- interface between crystalline MoW and ZrO2: ML-r2SCAN meta-GGA (remark: a learned potential made the glass; this method failed a lab check) Φm,eff 3.98 eV
- interface between Ta3Be and ZrO2: ML-r2SCAN meta-GGA (remark: a learned potential made the glass; this method failed a lab check) Φm,eff 3.94 eV
- interface between crystalline Ir3AgN4 and ZrO2, interfacial oxygen 4.5 nm⁻²: ML-r2SCAN meta-GGA (remark: a learned potential made the glass; this method failed a lab check) Φm,eff 5.02 eV
- interface between CoSi and HfSiO4: ML-r2SCAN meta-GGA (remark: a learned potential made the glass; this method failed a lab check) Φm,eff 4.51 eV